# Estimates from a network trained on simulations for real and hypothetical materials (not simulated directly)

## MgLa2O4 [Imma]
ML-r²SCAN results
static relative permittivity: 24.8

## ErTlCrO6 [F-43m]
ML-r2SCAN, with HSE06's ε∞ results
static relative permittivity: 22.2

## monoclinic Cs3FeO3 [#14]
ML-r2SCAN+U, with HSE06's ε∞ results
static relative permittivity: 11.1

## orthorhombic MnTi(SeO4)3 [#40]
ML-r2SCAN+U and HSE06 results
static relative permittivity: 10.3

## triclinic ordered Mg0.25Zn0.2Cd0.3Hg0.25Se [#1]
ML-r2SCAN and HSE06 results
static relative permittivity: 10.9

## CaTiIrO6 [P-31c]
ML-r²SCAN results
static relative permittivity: 24.3

## rhombohedral PtTe15O48 [#148]
ML-PBEsol+U results
static relative permittivity: 14.3

## MgGa3ZrN5 [R3m]
ML-r²SCAN results
static relative permittivity: 16.3

## monoclinic Mg3BeGa8SnAs12 [#5]
ML-r2SCANh results
static relative permittivity: 12.0

## orthorhombic ordered KRb0.5NaLi0.5CrO4 [#42]
ML-r2SCAN+U and HSE06 results
static relative permittivity: 8.3

## monoclinic ordered In0.75Ga0.25Br0.75Cl2.25 [#7]
ML-r2SCAN+U+rVV10 and HSE06 results
static relative permittivity: 5.73

## rhombohedral Cu3TaTeO3 [#160]
ML-r²SCAN results
static relative permittivity: 9.3